1. monoclinic niobium(V) oxide (space group Cm): ML-r2SCAN piezoelectric voltage constant g_33 maximized over crystal orientation 57 mV m/N
2. rhombohedral thulium formate (space group R3m): ML-r²SCAN+U and HSE06 piezoelectric voltage constant g_33 maximized over crystal orientation 72 mV m/N
3. Li2CaLuMgAlN4 (space group Pc): ML-r2SCAN piezoelectric voltage constant g_33 maximized over crystal orientation 44 mV m/N
4. rhombohedral ZnV3O6 (space group R3): ML-r²SCAN+U and HSE06 piezoelectric voltage constant g_33 maximized over crystal orientation 28 mV m/N
5. Ta2Al4InAg3S14 (space group C2): ML-r2SCAN piezoelectric voltage constant g_33 maximized over crystal orientation 89 mV m/N
6. monoclinic Be3Mo2O7 (space group Cc): ML-r²SCAN+U and HSE06 piezoelectric voltage constant g_33 maximized over crystal orientation 18 mV m/N
7. orthorhombic Ca3Hf5Th4N14 (space group Imm2): ML-r2SCAN piezoelectric voltage constant g_33 maximized over crystal orientation 42 mV m/N
8. tetragonal LiLaTe2 (space group I-42d): ML-r²SCAN+rVV10 and r²SCAN piezoelectric voltage constant g_33 maximized over crystal orientation 85 mV m/N
9. monoclinic SrSnS2 (space group Pm): ML-r2SCAN piezoelectric voltage constant g_33 maximized over crystal orientation 73 mV m/N
10. cubic LiAl4GaS8 (space group F-43m): ML-r2SCAN piezoelectric voltage constant g_33 maximized over crystal orientation 14 mV m/N
11. rhombohedral SrScRhS4 (space group R3m): ML-r2SCAN piezoelectric voltage constant g_33 maximized over crystal orientation 43 mV m/N
12. triclinic Ge3(AsO4)F3 (space group P1): ML-r2SCAN piezoelectric voltage constant g_33 maximized over crystal orientation 356 mV m/N
13. Sm(HFeO2)3 (space group R3m): ML-r²SCAN+U and HSE06 piezoelectric voltage constant g_33 maximized over crystal orientation 50 mV m/N
14. monoclinic LuSi2O4 (space group Pm): ML-r²SCAN+U and HSE06 piezoelectric voltage constant g_33 maximized over crystal orientation 65 mV m/N
15. trigonal U3Bi2Se5I7Cl7 (space group P3m1): ML-r²SCAN+rVV10 and r²SCAN piezoelectric voltage constant g_33 maximized over crystal orientation 87 mV m/N
16. tetragonal AgZn2AlTe4 (space group I-42m): ML-r²SCAN+rVV10 and r²SCAN piezoelectric voltage constant g_33 maximized over crystal orientation 7 mV m/N
17. orthorhombic Ca2MnFeSnHO7 (space group P212121): ML-r²SCAN+U and HSE06 piezoelectric voltage constant g_33 maximized over crystal orientation 7 mV m/N
18. ReSn2W3O16 (space group P1): ML-r2SCAN piezoelectric voltage constant g_33 maximized over crystal orientation 62 mV m/N
19. cubic Sr3VTe4 (space group P-43m): ML-r²SCAN+U+rVV10 and HSE06 piezoelectric voltage constant g_33 maximized over crystal orientation 161 mV m/N
20. TaNiAl (space group F-43m): ML-r2SCAN piezoelectric voltage constant g_33 maximized over crystal orientation 6 mV m/N
21. Li2HgGeTeS3 (space group Cm): ML-r2SCAN piezoelectric voltage constant g_33 maximized over crystal orientation 90 mV m/N
22. orthorhombic Sr4ZnHgPb2S8 (space group Pmn21): ML-r2SCAN piezoelectric voltage constant g_33 maximized over crystal orientation 54 mV m/N
23. orthorhombic LiCoSe4O10 (space group Pnc2): ML-r²SCAN+U and HSE06 piezoelectric voltage constant g_33 maximized over crystal orientation 43 mV m/N
24. AgCuSc2O4 (space group P-6m2): ML-r2SCAN piezoelectric voltage constant g_33 maximized over crystal orientation 0 mV m/N